Surrogate-model predictions

ML-r2SCAN+rVV10 run on Fm-3m PbSe(100) on P4/nmm Ba2OTe(001) finished: ideal work of separation = 0.46 J/m2